Surrogate-model predictions

[ML-estimated r2SCAN+rVV10] Fm-3m Ir2P(111) on P312 SrGeTeO6(0001) (remark: this method failed a lab check: work of separation): work of separation per unit area = 0.48 J/m²
[ML-estimated r2SCAN+rVV10] cubic LaRh2(110)/orthorhombic tetraindium tritelluride (010) (remark: this method failed a lab check: work of separation): work of separation per unit area = 1.41 J/m²
[ML-estimated r2SCAN+rVV10] cubic palladium(110)/tetragonal niobium arsenide (103): work of separation per unit area = 3.16 J/m²
[ML-estimated r2SCAN+rVV10] tetragonal MgAs4(100)/orthorhombic calcium titanate (010): work of separation per unit area = 0.67 J/m²
[ML-estimated r2SCAN+rVV10] cubic iridium(111)/tetragonal FeNi(100): work of separation per unit area = 5.1 J/m²
[ML-estimated r2SCAN+rVV10] cubic thorium mononitride (100)/hexagonal magnesium(10-10): work of separation per unit area = 1.32 J/m²
[ML-estimated r2SCAN+rVV10] tetragonal ruthenium dioxide (110)/tetragonal copper gallium diselenide (101) (remark: this method failed a lab check: work of separation): work of separation per unit area = 1.23 J/m²
[ML-estimated r2SCAN+rVV10] P4/nmm CaHCl(001) on F-43m ZnS(100): work of separation per unit area = 0.47 J/m²
[ML-estimated r2SCAN+rVV10] Li(110) on ZrSi2(001) (C49 structure) (remark: this method has passed no lab check, and failed one on pairs that react): interface separation energy = 1.9 J/m²
[ML-estimated r2SCAN+rVV10] cubic germanium(100)/monoclinic hafnium triselenide (001): work of separation per unit area = 0.57 J/m²
[ML-estimated r2SCAN+rVV10] cubic titanium carbide (100)/rhombohedral cesium dichloroiodide (11-20) (remark: this method failed a lab check: work of separation): work of separation per unit area = 0.23 J/m²
[ML-estimated r2SCAN+rVV10] tetragonal TaNi2(001)/orthorhombic Ba2ZnAs2(010) (remark: this method failed a lab check: work of separation): work of separation per unit area = 1.48 J/m²
[ML-estimated r2SCAN+rVV10] rhombohedral cadmium chloride (0001)/rhombohedral bismuth telluride (0001): work of separation per unit area = 0.19 J/m²
[ML-estimated r2SCAN+rVV10] cubic ThRh3(110)/monoclinic Bi2In4S9(001) (remark: this method failed a lab check: work of separation): work of separation per unit area = 2.79 J/m²
[ML-estimated r2SCAN+rVV10] cubic TbMg(100)/cubic LaPd3(100): work of separation per unit area = 3.45 J/m²
[ML-estimated r2SCAN+rVV10] P42/mnm MgF2(110) on P42/mnm MgH2(110): work of separation per unit area = 1.59 J/m²